Estimates, from a fitted model

Columns: ML-estimated thermal conductivity κ [W/mK]; ML-estimated compression modulus [GPa]; ML-estimated Knoop hardness [GPa]
Mo5Si2As = 14.1, 237, 11.4
NdSbSe2O = 1.47, 61, 2.11
CsYW2O8 [C2/c] = 2.63, 107, 4.37
Rb2GdCl5O20 = 1.49, 23.3, 1.35
Er2Si1.9Ge0.1O7 = 3.66, 164, 9.9
Ti2Ge3 = 13.6, 128, 7.0
PrLi3TeSb4Se8 = 0.55, 37.0, 1.12
Ca0.5Sr0.5F2 = 4.36, 73, 1.61